Estimated by a model fitted to DFT

cubic GaP(110)/cubic TmNiSb(110)
functional: surrogate r²SCAN+rVV10
work of separation: 1.58 J/m²

cubic TiTc(110)/orthorhombic W2C(010)
functional: surrogate r²SCAN+rVV10
work of separation: 5.27 J/m²

cubic MgPd(110)/cubic TiN(100)
functional: surrogate r²SCAN+rVV10
work of separation: 1.59 J/m²

trigonal HfTe2(0001)/rhombohedral Ba2NF(01-12)
functional: surrogate r²SCAN+rVV10
remark: this method failed a lab check: work of separation
work of separation: 0.61 J/m²

rhombohedral MgB9N(0001)/trigonal BaMg2Sb2(0001)
functional: surrogate r²SCAN+rVV10
work of separation: 1.03 J/m²

orthorhombic WP2(010)/trigonal SiO2(10-10)
functional: surrogate r²SCAN+rVV10
remark: this method failed a lab check: work of separation
work of separation: 1.66 J/m²

hexagonal Ta4AlC3(0001)/trigonal IrGe4(0001)
functional: surrogate r²SCAN+rVV10
work of separation: 4.01 J/m²

cubic V(100)/tetragonal ZrAl3(001)
functional: surrogate r²SCAN+rVV10
work of separation: 3.69 J/m²

P63mc MoN(10-10) on Pbam PbZrO3(001)
functional: surrogate r²SCAN+rVV10
remark: this method failed a lab check: work of separation
work of separation: 1.99 J/m²

La(001) on top of Ga2O3(11−20) (corundum type)
functional: surrogate r²SCAN+rVV10
remark: this method failed a lab check: a work of adhesion's change between two substrates
work of separation: 3.05 J/m²

P42/mnm Ti2N(210) on Pm-3m Ti3AlC(100)
functional: surrogate r²SCAN+rVV10
work of separation: 3.89 J/m²

hexagonal MoN(10-10)/cubic NaCl(110)
functional: surrogate r²SCAN+rVV10
remark: this method failed a lab check: work of separation
work of separation: 1.18 J/m²

trigonal Ta2N(10-10)/cubic Cs(110)
functional: surrogate r²SCAN+rVV10
work of separation: 0.88 J/m²

tetragonal Sn(100)/tetragonal ZnIn2Se4(001)
functional: surrogate r²SCAN+rVV10
remark: this method failed a lab check: work of separation
work of separation: 0.81 J/m²

tetragonal Mo5Si3(100)/cubic K2Te(110)
functional: surrogate r²SCAN+rVV10
remark: this method failed a lab check: work of separation
work of separation: 0.94 J/m²

hexagonal YGa2(0001)/orthorhombic TiGe2(010)
functional: surrogate r²SCAN+rVV10
work of separation: 2.46 J/m²